Estimated by a model fitted to DFT

With estimated r2SCAN+rVV10, we obtain for LaB6(111) (calcium hexaboride structure) covered by Ru(0001) (remark: this method has passed no lab check, and failed one on pairs that react) a W_sep of 3.16 J m⁻². With estimated r2SCAN+rVV10, we obtain for TiB(101) deposited on Ca(110) a W_sep of 2.26 J m⁻². Calculations on ZrPtGe(100) deposited on BiI3(01-12) with estimated r2SCAN+rVV10 (remark: this method failed a lab check: work of separation) yield a W_sep of 2.32 J m⁻². With estimated r2SCAN+rVV10, we obtain for Ti2AlN(10-10) deposited on NbC(100) a W_sep of 1.72 J m⁻².